Neural-network predictions for possibly hypothetical materials (not simulated directly):

Calculations on cubic GaRhAlNb (F4̄3m) with ML-r²SCAN yield an absorption cross section per unit volume of a small sphere in water from 700 to 1350 nm of 3.6 μm²/μm³.
Calculations on C5H11MnClO6 (Cmcm) with ML-r2SCAN+U+rVV10 shifted to the HSE06 gap yield a n_∞ of 1.58.